Compound & Theory & IR intensity summed over all modes [km/mol] \\
\hline
lizardite-1T (H$_4$Mg$_3$O$_9$Si$_2$) & ML-r2SCAN+rVV10 and r2SCAN & 8776 \\